Surrogate-model predictions for materials that may not exist (not first-principles results):

Task: estimate the ML-r2SCAN+rVV10 with HSE06 band edges result for a film of CaSO4 (001) on ZnO (11-20), fit 2.
Answer: valence band offset ΔEv (positive if lower in ZnO) -1.45 eV

Q: What does ML-r2SCAN+rVV10 with HSE06 band edges give for a film of SrMg2N2 (0001) on Sr2PdO3 (001)?
A: The valence band offset ΔEv (positive if lower in Sr2PdO3) is 0.86 eV.

Task: estimate the ML-r2SCAN+rVV10 with HSE06 band edges result for a film of GeSe (100) on ZnGa2S4 (100).
Answer: valence band offset ΔEv (positive if lower in ZnGa2S4) 2.90 eV

Q: What does ML-r2SCAN+rVV10 with HSE06 band edges give for a film of CsBr (110) on Sr3SiO (010), fit 2?
A: The valence band offset ΔEv (positive if lower in Sr3SiO) is -4.83 eV.

Task: estimate the ML-r2SCAN+rVV10 with HSE06 band edges result for a film of Ag2BaSnSe4 (100) on trigonal SiO2 (01-11).
Answer: valence band offset ΔEv (positive if lower in SiO2) 4.62 eV

Q: What does ML-r2SCAN+rVV10 with HSE06 band edges give for a film of TmN (100) on AgScO2 (01-12) (remark: 4f levels left out)?
A: The valence band offset ΔEv (positive if lower in AgScO2) is 1.71 eV.

Task: estimate the ML-r2SCAN+rVV10 with HSE06 band edges result for a film of As2Te3 (001) on B4C (010).
Answer: valence band offset ΔEv (positive if lower in B4C) 1.41 eV

Q: What does ML-r2SCAN+rVV10 with HSE06 band edges give for a film of Ag2SiS3 (10-1) on SiO2 (110) (I-42d)?
A: The valence band offset ΔEv (positive if lower in SiO2) is 3.61 eV.

Q: What does ML-r2SCAN+rVV10 with HSE06 band edges give for a film of HfSiO4 (110) on HfS2 (0001)?
A: The valence band offset ΔEv (positive if lower in HfS2) is -2.69 eV.

Task: estimate the ML-r2SCAN+rVV10 with HSE06 band edges result for a film of CuGaS2 (110) on ZnSe (110).
Answer: valence band offset ΔEv (positive if lower in ZnSe) 0.34 eV

Task: estimate the ML-r2SCAN+rVV10 with HSE06 band edges result for a film of BeSe (100) on cubic C (111), fit 2.
Answer: valence band offset ΔEv (positive if lower in C) 0.07 eV

Task: estimate the ML-r2SCAN+rVV10 with HSE06 band edges result for R-3m LaSb5O12(10-14) on R-3c LaAlO3(11-20).
Answer: valence band offset ΔEv (positive if lower in LaAlO3) -0.66 eV

Task: estimate the ML-r2SCAN+rVV10 with HSE06 band edges result for a film of SrS (100) on MnPS3 (001).
Answer: valence band offset ΔEv (positive if lower in MnPS3) 1.57 eV

Q: What does ML-r2SCAN+rVV10 with HSE06 band edges give for a film of CaF2 (111) on rhombohedral MoS2 (0001)?
A: The valence band offset ΔEv (positive if lower in MoS2) is -3.98 eV.

Q: What does ML-r2SCAN+rVV10 with HSE06 band edges give for a film of TeO3 (0001) on InP (110), fit 3?
A: The valence band offset ΔEv (positive if lower in InP) is -2.44 eV.

Q: What does ML-r2SCAN+rVV10 with HSE06 band edges give for a film of MoSe2 (0001) on GdAlO3 (110) (remark: 4f levels left out)?
A: The valence band offset ΔEv (positive if lower in GdAlO3) is 2.06 eV.

Q: What does ML-r2SCAN+rVV10 with HSE06 band edges give for a film of InSb (110) on BeSiN2 (010)?
A: The valence band offset ΔEv (positive if lower in BeSiN2) is 2.60 eV.

Q: What does ML-r2SCAN+rVV10 with HSE06 band edges give for a film of cubic ZnS (110) on ScTaO4 (010)?
A: The valence band offset ΔEv (positive if lower in ScTaO4) is 2.16 eV.

Task: estimate the ML-r2SCAN+rVV10 with HSE06 band edges result for a film of Bi2S3 (100) on ScPdSb (110).
Answer: valence band offset ΔEv (positive if lower in ScPdSb) -1.94 eV

Q: What does ML-r2SCAN+rVV10 with HSE06 band edges give for Fm-3m NaI(110) on P31c Si3N4(10-10)?
A: The valence band offset ΔEv (positive if lower in Si3N4) is 0.46 eV.

Q: What does ML-r2SCAN+rVV10 with HSE06 band edges give for P4/nmm BiOBr(001) on Fd-3m MgAl2O4(111)?
A: The valence band offset ΔEv (positive if lower in MgAl2O4) is -1.94 eV.

Q: What does ML-r2SCAN+rVV10 with HSE06 band edges give for a film of BiOCl (001) on BaHBr (001)?
A: The valence band offset ΔEv (positive if lower in BaHBr) is -2.02 eV.

Q: What does ML-r2SCAN+rVV10 with HSE06 band edges give for a film of ThCl4 (101) on trigonal SiO2 (01-11)?
A: The valence band offset ΔEv (positive if lower in SiO2) is 1.04 eV.

Task: estimate the ML-r2SCAN+rVV10 with HSE06 band edges result for a film of InGaP2 (100) [zincblende (110)] on hexagonal CdS (10-10).
Answer: valence band offset ΔEv (positive if lower in CdS) 0.95 eV

Task: estimate the ML-r2SCAN+rVV10 with HSE06 band edges result for a film of tetragonal BaTiO3 (100) on cubic Sn (111).
Answer: valence band offset ΔEv (positive if lower in Sn) -3.02 eV

Q: What does ML-r2SCAN+rVV10 with HSE06 band edges give for I4/mmm Ca4P2O(101) on P4mm PbTiO3(100)?
A: The valence band offset ΔEv (positive if lower in PbTiO3) is 2.02 eV.

Q: What does ML-r2SCAN+rVV10 with HSE06 band edges give for a film of K2PtCl4 (001) on cubic C (110)?
A: The valence band offset ΔEv (positive if lower in C) is 1.25 eV.

Task: estimate the ML-r2SCAN+rVV10 with HSE06 band edges result for P4/nmm PbClF(001) on P4mm BaTiO3(110), fit 3.
Answer: valence band offset ΔEv (positive if lower in BaTiO3) -0.31 eV

Task: estimate the ML-r2SCAN+rVV10 with HSE06 band edges result for a film of hexagonal BN (0001) on HfSiO4 (100).
Answer: valence band offset ΔEv (positive if lower in HfSiO4) 2.55 eV

Task: estimate the ML-r2SCAN+rVV10 with HSE06 band edges result for R-3c AlF3(01-12) on Fdd2 Au2S3(010).
Answer: valence band offset ΔEv (positive if lower in Au2S3) -6.37 eV

Task: estimate the ML-r2SCAN+rVV10 with HSE06 band edges result for a film of Mg3P2 (110) on MgAl2O4 (111).
Answer: valence band offset ΔEv (positive if lower in MgAl2O4) 2.94 eV

Task: estimate the ML-r2SCAN+rVV10 with HSE06 band edges result for R-3c NaNO3(10-14) on R-3m SmSI(0001) (remark: 4f levels left out).
Answer: valence band offset ΔEv (positive if lower in SmSI) -1.42 eV